Task: estimate the ML-DFT-r2SCAN result for ordered Ba1.5Sr0.5NiMo0.5W0.5O6 (space group P1).
Answer: electronic dielectric constant 4.95

Q: What does ML-DFT-r2SCAN give for HfSn3Ge2O12 (space group P3_221)?
A: The electronic dielectric constant is 3.42.

Task: estimate the ML-r²SCANh result for K6Zr2GeTe9O36 (space group P-1).
Answer: electronic dielectric constant 3.26

Q: What does ML-DFT-HSE06 give for GdFeGaAlO6 (space group P-1)?
A: The electronic dielectric constant is 4.15.

Q: What does ML-DFT-r2SCAN give for RaBiO3 (space group C2/c)?
A: The electronic dielectric constant is 8.3.

Q: What does ML-r²SCAN+U and HSE06 give for Li4MnTiO6 (space group C2)?
A: The electronic dielectric constant is 4.41.

Task: estimate the ML-DFT-r2SCAN result for TaSbO4 (space group R3m).
Answer: r2SCAN electronic dielectric constant 4.93

Q: What does ML-DFT-HSE06 give for LiCdSb (space group Pmm2)?
A: The electronic dielectric constant is 13.3.